# Surrogate-model predictions for known or invented materials (not first-principles results)

amorphous Al64Hf36 oxynitride with 23% N | ML-r2SCAN+rVV10 (remark: a learned potential made the glass) | per-atom formation energy: -2.92 eV per atom
a-Mg–Ge–Se (57 at.% Mg, 10 at.% Ge and 33 at.% Se) | ML-r2SCAN+rVV10 (remark: a learned potential made the glass) | per-atom formation energy: -0.83 eV per atom
a-Ga–As–Sb (17 at.% Ga, 29 at.% As and 54 at.% Sb) | ML-r2SCAN+rVV10 (remark: a learned potential made the glass) | per-atom formation energy: 0.01 eV per atom
amorphous Hf43La39Pb18 oxide | ML-r2SCAN+rVV10 (remark: a learned potential made the glass) | per-atom formation energy: -3.39 eV per atom